Machine-learning estimates, not calculations

According to ML-estimated HSE06, Si_O-Mg_Hf in monoclinic HfO2 has a complex binding energy (neutral pair from neutral constituents, positive if bound) of 5.55 eV.
According to ML-HSE06, Ru on Si's site next to interstitial K in 4H-SiC (space group P63mc) has a complex binding energy (Fermi level in the middle of the gap, positive if bound) of 0.45 eV.
At the surrogate HSE06 level, Zr_Si-Ca_Si in β-Si3N4 (remark: shallow levels aren't counted) shows a transition level ε(−2/−1) measured down from the CBM of 3.86 eV.
According to ML-estimated HSE06, K_Si-Ga_Si in diamond cubic Si (space group Fd-3m) (remark: shallow levels aren't counted) has a transition level ε(0/+1) measured from the VBM of 0.44 eV.
At the ML-HSE06 level, Ni_i-As_Al in θ-Al2O3 (space group C2/m) shows a complex binding energy ((As_Al-Ni_i)[+2] from As_Al[+1] + Ni_i[+1], positive if bound) of 0.19 eV.
At the ML-HSE06 level, N_i-Zn_Al in wurtzite AlN (space group P6_3mc) (remark: shallow levels aren't counted) shows a transition level ε(−1/0) measured from the VBM of 2.98 eV.
At the surrogate HSE06 level, As_i migration in monoclinic ZrO2 (3+ charge state) shows a migration barrier of 3.01 eV.